Estimates, from a fitted model

Columns: ML-estimated lattice constant a [Å]; ML-estimated bulk modulus [GPa]
NaPF4 [I41/a]: 7.07, 15
Zr0.399Mn2.261Rh5P2 [P4/mbm]: 8.86, 190
VTeS [P-3m1]: 3.523, 43
FeTiTaO6 [P42/mnm]: 4.580, 200
HfPt2 [Fd-3m]: 5.906, 220
YbHo2IO4 [P4/mmm]: 3.995, 90
Ce3CoSnS7 [P63]: 10.56, 60
VNi [Pm-3m]: 2.743, 180
Mn2Si [P63/mmc]: 5.430, 150
HoFeGa [P-62m]: 6.37, 90
KSn2As3O12 [R-3]: 8.18, 53
Y(Al2Si)2 [P42/mnm]: 7.25, 80
HfZr9Ga6C [P-31m]: 8.43, 120
Ca4Zn3H14 [P-62m]: 5.835, 44
La2B3Cl [P63/mmc]: 4.226, 90
Nd2.8Gd0.2TiSb5 [P63/mcm]: 9.70, 71
LuCs2Br5 [I4/mcm]: 10.10, 13
Cs2CuCl1.16Br2.84 [I4/mmm]: 5.865, 15
Cs2CrCu2S4 [P42/mcm]: 5.847, 28
BaGaGe2Ni [I4/mmm]: 4.421, 66
LaCu6Si4 [P-6m2]: 7.22, 120
TiSnSe [P63/mmc]: 3.975, 90
SnC8N6 [P31m]: 10.10, 13
La0.36Y0.64Sb2 [P6/mmm]: 5.951, 57